These calculated values have been blurred a little, so none is exact.

The value we adopt for the approximate HSE06 E$_m$ in the (0 0 1) plane of zinc-vacancy-assisted migration of zinc-site gallium in zinc(II) oxide (ZnO) (P6$_3$mc, No. 186, wurtzite, q = -1) is 1.8 eV.
With the approximate HSE06 functional, the metastable E$_{CBM}$ - E(+1/+2) for S on O's site next to interstitial Li in monoclinic HfO2 (P21/c) (remark: a level of S_O–Li_i may be missing) works out to about 4.4 eV.
When the (Cu$_{\mathrm{i}}$–Al$_{\mathrm{Si}}$) defect complex in α-quartz silicon dioxide (P3$_2$21, No. 154) is treated with approximate HSE06, the association energy (neutral defects, positive if bound) is about 6.55 eV.
Within the approximate r2SCAN approximation, the lowest energy found at a separation of 4.4 Å relative to the nearest-neighbor pair (charge state +1) for the (Zr$_{\mathrm{Ga}}$–S$_{\mathrm{O}}$) defect complex in β-gallia (C2/m, No. 12) takes the value -0.58 eV.
Our approximate r2SCAN estimate of the segregation energy from bulk In$_{0.5}$Al$_{0.5}$As for Sb_As at the In$_{0.5}$Al$_{0.5}$As/In$_{0.5}$Ga$_{0.5}$As(001) interface (2D concentration of 1.44×10¹⁴ atoms per cm²) is about -0.16 eV.
In this work, the E$_{CBM}$ - E(−1/0) for Al on C's site next to N on C's site in C (Fd-3m) at the approximate HSE06 level is about 0.7 eV.
